| compound | symmetry | functional | direct absorption coefficient at 589 nm [per μm] |
|---|---|---|---|
| monoclinic Hf3InCl3O15 | P21/c, #14 | ML-r2SCAN shifted to the HSE06 gap | 0.0 |
| monoclinic Cs2YbMgBiPd | C2/m, #12 | ML-r2SCAN+rVV10 shifted to the HSE06 gap | 23.0 |
| monoclinic BaLi8S5 | P21/m, #11 | ML-r2SCAN shifted to the HSE06 gap | 0.0 |
| Ag5SiP3 | Cc | ML-r2SCAN shifted to the HSE06 gap | 22.3 |
| monoclinic NaICl6 | C2/m, #12 | ML-r2SCAN+rVV10 shifted to the HSE06 gap | 0.0 |
| monoclinic C14H14N4S2 | P21/c, #14 | ML-r2SCAN+rVV10 shifted to the HSE06 gap | 0.0 |
| rhombohedral Bi14Te13Se8 | R-3, #148 | ML-r2SCAN+rVV10 shifted to the HSE06 gap | 52.7 |
| Li2TeBr4 | Cmmm | ML-r2SCAN+U shifted to the HSE06 gap | 0.0 |
| rhombohedral KCd2Zn2P3 | R-3m, #166 | ML-r2SCAN shifted to the HSE06 gap | 6.6 |
| orthorhombic NaCaAlAs2 | Cmc21, #36 | ML-r2SCAN+rVV10 shifted to the HSE06 gap | 1.1 |
| monoclinic TbSc2BiS2O4 | C2/m, #12 | ML-r2SCAN+rVV10 shifted to the HSE06 gap | 0.0 |
| monoclinic Tl2CeSb2O6 | C2/m, #12 | ML-r2SCAN+rVV10 shifted to the HSE06 gap | 1.7 |
| triclinic C32H28N2O6S2 | P-1, #2 | ML-r2SCAN+rVV10 shifted to the HSE06 gap | 0.0 |
| tetragonal UP2S6 | P42/m, #84 | ML-r2SCAN+rVV10 shifted to the HSE06 gap | 0.0 |
| orthorhombic Ca2InSbS5 | Cmc21, #36 | ML-r2SCAN+rVV10 shifted to the HSE06 gap | 0.1 |
| Zn3O(SO4)2 | Cmcm | ML-r2SCAN shifted to the HSE06 gap | 0.0 |